Predictions of a model fitted to DFT.

crystal	space group	method	modulus of elasticity in shear [GPa]
TaTiRe2	Fm-3m	ML-r2SCAN meta-GGA	123
Bi2Ca3Se6	R-3m, #166	ML-r2SCAN+rVV10	25
Bi2LaSb2	Cmcm, #63	ML-r2SCAN+rVV10	22
BiGaGe2	I-42d, #122	ML-r2SCAN meta-GGA	32